{"compound": "amorphous 66.7SiO2–20B2O3–13.3Na2O (mol%)", "method": "ML-r²SCAN+rVV10", "remark": "a learned potential made the glass", "formation energy relative to the pure elements [eV/atom]": -2.8}
{"compound": "amorphous La59Pb22Al19 oxide", "method": "ML-r²SCAN+rVV10", "remark": "a learned potential made the glass", "formation energy relative to the pure elements [eV/atom]": -3.1}
{"compound": "amorphous Ge35Te45S20", "method": "ML-r²SCAN+rVV10", "remark": "a learned potential made the glass", "formation energy relative to the pure elements [eV/atom]": 0.0}
{"compound": "amorphous 74.6WO3–21.8GeO2–3.6Al2O3 (mol%)", "method": "ML-r²SCAN+rVV10", "remark": "a learned potential made the glass", "formation energy relative to the pure elements [eV/atom]": -2.2}